Values estimated by a neural network (not first-principles results).

crystal; space group; system; functional; formation energy [eV]
Ca2YAgSe4; I4/mmm; neutral vacant selenium site (VSe), Se-rich chemical potentials; ML-r2SCAN+rVV10; 3.2